Surrogate-model predictions

According to ML-estimated r2SCAN+rVV10, cubic TmN(100) on a cubic KF(100) substrate has a work of separation of 0.33 J/m².
According to ML-estimated r2SCAN+rVV10, tetragonal V3B2(201) on a tetragonal SrS2(112) substrate (remark: this method failed a lab check: work of separation) has a work of separation of 3 J/m².
According to ML-estimated r2SCAN+rVV10, Fm-3m Au(111) on R-3m CuGaO2(11-20) (remark: this method failed a lab check: work of separation) has a work of separation of 1.26 J/m².
At the ML-estimated r2SCAN+rVV10 level, tetragonal La2BiO2(101) on a tetragonal FePd(101) substrate shows a work of separation of 1.81 J/m².
At the ML-estimated r2SCAN+rVV10 level, cubic Rb2SnCl6(110) on a cubic Ge(110) substrate shows a work of separation of 0.77 J/m².
At the ML-estimated r2SCAN+rVV10 level, tetragonal Mo2B(101) on a cubic VRh3(100) substrate shows a work of separation of 5.31 J/m².
According to ML-estimated r2SCAN+rVV10, Pm-3m Fe4N(110) on Immm CsO(011) (remark: this method failed a lab check: work of separation) has a work of separation of 0.45 J/m².
According to ML-estimated r2SCAN+rVV10, P4/mbm Mo3B2(100) on Fm-3m VN(100) has a work of separation of 3.23 J/m².
At the ML-estimated r2SCAN+rVV10 level, tetragonal La2Pd2O5(110) on a hexagonal WS2(0001) substrate shows a work of separation of 0.58 J/m².
According to ML-estimated r2SCAN+rVV10, monoclinic TaAs2(10-1) on a cubic PmPo(100) substrate has a work of separation of 1.28 J/m².
According to ML-estimated r2SCAN+rVV10, monoclinic TaTe2(20-1) on a rhombohedral CaUO4(01-12) substrate (remark: this method failed a lab check: work of separation) has a work of separation of 0.38 J/m².
At the ML-estimated r2SCAN+rVV10 level, Pm-3m TbHg(100) on Fm-3m NaH(100) (remark: this method failed a lab check: work of separation) shows a work of separation of 0.84 J/m².
According to ML-estimated r2SCAN+rVV10, cubic ThO2(111) on an orthorhombic BaZnOS(011) substrate has a work of separation of 0.74 J/m².
According to ML-estimated r2SCAN+rVV10, cubic Ir(100) on a tetragonal TiSb2(110) substrate has a work of separation of 4.16 J/m².
At the ML-estimated r2SCAN+rVV10 level, P-3m1 SrMg2Sb2(0001) on R3m MoS2(0001) shows a work of separation of 0.39 J/m².
According to ML-estimated r2SCAN+rVV10, tetragonal FeNi(100) on a monoclinic Ga2Se3(010) substrate (remark: this method failed a lab check: work of separation) has a work of separation of 1.69 J/m².
At the ML-estimated r2SCAN+rVV10 level, cubic PrPt2(110) on a cubic Nb(100) substrate shows a work of separation of 4.04 J/m².
At the ML-estimated r2SCAN+rVV10 level, I4/m Ta4N5(001) on P-6m2 NbN(10-12) shows a work of separation of 4.03 J/m².
According to ML-estimated r2SCAN+rVV10, cubic LaTe(100) on a hexagonal NbN(10-10) substrate has a work of separation of 2.03 J/m².
At the ML-estimated r2SCAN+rVV10 level, Ti-terminated PbTiO3(100) with a Pd(001) overlayer (remark: this method failed a lab check: a work of adhesion's change between two substrates) shows a work of separation of 1.4 J/m².
At the ML-estimated r2SCAN+rVV10 level, monoclinic NbAs2(10-1) on a hexagonal YCu5(0001) substrate shows a work of separation of 2.48 J/m².
According to ML-estimated r2SCAN+rVV10, tetragonal Hf3Ge2(100) on a hexagonal MgTe(10-10) substrate (remark: this method failed a lab check: work of separation) has a work of separation of 1.29 J/m².
At the ML-estimated r2SCAN+rVV10 level, cubic ScPt(110) on a rhombohedral LaCuO3(10-14) substrate shows a work of separation of 4.35 J/m².
According to ML-estimated r2SCAN+rVV10, tetragonal NbAs(001) on a cubic Mo3Ga(110) substrate has a work of separation of 4.93 J/m².